Surrogate-model predictions

At the ML-predicted hybrid DFT (HSE06) level, a complex of a substitutional Ni dopant and a substitutional Pd dopant in diamond cubic Si shows a complex binding energy ((Ni_Si–Pd_Si)^{0} from Ni_Si^{0} + Pd_Si^{0}, isolated defects minus complex) of 1.29 eV.
At the ML-predicted hybrid DFT (HSE06) level, a complex of a Be interstitial and a C interstitial in hexagonal La2O3 (#164) shows a complex binding energy ((Be_i–C_i)^{0} from Be_i^{2+} + C_i^{2-}, isolated defects minus complex) of 1.72 eV.
According to ML-hybrid DFT (HSE06), Si on Al's site next to Sn on Al's site in wurtzite AlN (P63mc) has a complex binding energy ((Si_Al–Sn_Al)^{2-} from Si_Al^{1-} + Sn_Al^{1-}, isolated defects minus complex) of 1.04 eV.
According to ML-hybrid DFT (HSE06), a complex of a monovacancy and a Mn interstitial in cubic diamond (C) has a complex binding energy (EF at the VBM, isolated defects minus complex) of 4.89 eV.
At the estimated hybrid DFT (HSE06) level, a complex of a Cl-for-N substitution and a Hf-for-Si substitution in sinoite (Si2N2O) shows a complex binding energy ((Cl_N–Hf_Si)^{2+} from Cl_N^{2+} + Hf_Si^{0}, isolated defects minus complex) of 0.59 eV.
At the ML-hybrid DFT (HSE06) level, Te on O's site next to interstitial H in alpha-Al2O3 (R-3c) shows a complex binding energy ((Te_O–H_i)^{3+} from Te_O^{2+} + H_i^{1+}, isolated defects minus complex) of -0.14 eV.
According to estimated hybrid DFT (HSE06), a complex of a Mn-for-Ga substitution and a Mo-for-Ga substitution in beta-Ga2O3 (#12) has a complex binding energy ((Mn_Ga–Mo_Ga)^{1+} from Mn_Ga^{0} + Mo_Ga^{1+}, isolated defects minus complex) of 0.28 eV.
At the ML-estimated hybrid DFT (HSE06) level, a complex of a C-for-O substitution and a P-for-Hf substitution in hafnium oxide (HfO2) (#29) shows a complex binding energy ((C_O–P_Hf)^{5+} from C_O^{4+} + P_Hf^{1+}, isolated defects minus complex) of 2.04 eV.
According to ML-estimated hybrid DFT (HSE06), a complex of a Be-for-In substitution and a Ti-for-In substitution in zinc-blende InP (#216) has a complex binding energy (neutral pair from neutral constituents, isolated defects minus complex) of 1.29 eV.
According to surrogate hybrid DFT (HSE06), a complex of a Cd-for-Ga substitution and a Zn-for-Ga substitution in wurtzite GaN has a complex binding energy (EF at midgap, isolated defects minus complex) of -0.49 eV.
According to ML-hybrid DFT (HSE06), a complex of a Ca-for-Ti substitution and a H interstitial in rutile TiO2 (#136) has a complex binding energy ((Ca_Ti–H_i)^{1+} from Ca_Ti^{0} + H_i^{1+}, isolated defects minus complex) of 0.21 eV.
According to surrogate hybrid DFT (HSE06), Al on Si's site next to Sn on Si's site in 4H-SiC (P63mc) has a complex binding energy (neutral pair from neutral constituents, isolated defects minus complex) of 0.02 eV.